Estimates for ideal, clean interfaces

BaPd(010) grown on Sc2C(01-11) by ML-predicted r²SCAN+rVV10 -> interfacial work of separation 1.03 J/m^2
Ta5N6(0001) grown on BaAl2O4(0001) by ML-predicted r²SCAN+rVV10 (remark: this method failed a lab check: work of separation) -> interfacial work of separation 4 J/m^2
NdCd(100) grown on PtSi(011) by ML-predicted r²SCAN+rVV10 -> interfacial work of separation 3.18 J/m^2
Re(0001) grown on Li2PdO2(001) by ML-predicted r²SCAN+rVV10 (remark: this method failed a lab check: work of separation) -> interfacial work of separation 1.06 J/m^2